Properties predicted by machine learning.

Substitutional O on the Se site (O_{Se}) in ordered MgTe0.5Se0.5 (P3m1) (at the allowed chemical potentials that minimize its formation energy) was studied in ML-r2SCAN+rVV10 with HSE06 band edges (remark: further charges may be stable), where its formation energy for E_F in the middle of the band gap equals 1.59 eV.
A missing Cl atom (v_{Cl}) in Hg2B3Cl (C2/c) (at the allowed chemical potentials that minimize its formation energy) was studied in ML-r2SCAN with HSE06 band edges (remark: further charges may be stable), where its formation energy for E_F in the middle of the band gap equals 0.64 eV.
A Cu self-interstitial (Cu_{i}) in TiCu3LiTe4 (P-43m) (at the allowed chemical potentials that minimize its formation energy) was studied in ML-r2SCAN+rVV10 with HSE06 band edges (remark: further charges may be stable), where its formation energy for E_F in the middle of the band gap equals 0.82 eV.
Interstitial H in YCuTe2 (P3m1) (in the growth that favours it most) was studied in ML-r2SCAN+rVV10 with HSE06 band edges (remark: further charges may be stable), where its formation energy for E_F in the middle of the band gap equals 1.39 eV.
Substitutional Ni on the Ga site (Ni_{Ga}) in Ga2O3 (R-3c) (at the allowed chemical potentials that minimize its formation energy) was studied in ML-r2SCAN with HSE06 band edges (remark: further charges may be stable), where its formation energy for E_F in the middle of the band gap equals 0.71 eV.
Within ML-r2SCAN+rVV10 with HSE06 band edges, Ta on Na's site in Na2CaTaAs3 (Pnma) (in the growth that favours it most) (remark: further charges may be stable) is found to have a formation energy for E_F in the middle of the band gap of 2.30 eV.
Interstitial H (H_{i}) in HgP2 (P43212) (at the allowed chemical potentials that minimize its formation energy) was studied in ML-r2SCAN with HSE06 band edges (remark: further charges may be stable), where its formation energy for E_F in the middle of the band gap equals 1.45 eV.
Interstitial H (H_{i}) in MgCu2GeSe4 (I-42m) was studied in an ML model of the study of a defect (r2SCAN+rVV10, against HSE06's band edges) (remark: further charges may be stable), where its defect formation energy for a midgap Fermi level, minimized over the allowed atomic chemical potentials equals 1.73 eV.
Within ML-r2SCAN with HSE06 band edges, As vacancy in CaGaSiAs3 (Cc) (in the growth that favours it most) (remark: further charges may be stable) is found to have a formation energy for E_F in the middle of the band gap of 1.90 eV.
Within an ML model of the study of a defect (r2SCAN+rVV10, against HSE06's band edges), substitutional S on the P site (S_{P}) in Mg3P2 (P-3m1) (remark: further charges may be stable) is found to have a defect formation energy for a midgap Fermi level, minimized over the allowed atomic chemical potentials of 0.03 eV.
Bi vacancy in KBi2CuS4 (Cmc21) (in the growth that favours it most) was studied in ML-r2SCAN with HSE06 band edges (remark: further charges may be stable), where its formation energy for E_F in the middle of the band gap equals 1.33 eV.
Within ML-r2SCAN+rVV10 with HSE06 band edges, a Ga self-interstitial (Ga_{i}) in Ga2In3AlAs4P2 (Pc) (at the allowed chemical potentials that minimize its formation energy) (remark: further charges may be stable) is found to have a formation energy for E_F in the middle of the band gap of 2.53 eV.
Within ML-r2SCAN+rVV10 with HSE06 band edges, a Cu self-interstitial (Cu_{i}) in TaCuS3 (P-1) (at the allowed chemical potentials that minimize its formation energy) (remark: further charges may be stable) is found to have a formation energy for E_F in the middle of the band gap of 0.08 eV.
A missing La atom (v_{La}) in ScLa3O6 (R-3) (at the allowed chemical potentials that minimize its formation energy) was studied in ML-r2SCAN with HSE06 band edges (remark: further charges may be stable), where its formation energy for E_F in the middle of the band gap equals 1.21 eV.
A missing Sn atom (v_{Sn}) in SnSeS (P3m1) (at the allowed chemical potentials that minimize its formation energy) was studied in ML-r2SCAN+rVV10 with HSE06 band edges (remark: further charges may be stable), where its formation energy for E_F in the middle of the band gap equals 1.69 eV.
Within an ML model of the study of a defect (r2SCAN+rVV10, against HSE06's band edges), interstitial Ag (Ag_{i}) in ordered Mg0.5Cd0.5SnAs2 (I-4) (remark: further charges may be stable) is found to have a defect formation energy for a midgap Fermi level, minimized over the allowed atomic chemical potentials of 0.92 eV.